{"formula": "Cu3PaTeSe2S", "sg": "Cm", "xc": "ML-r²SCAN", "ε∞ (r2SCAN)": 10.3}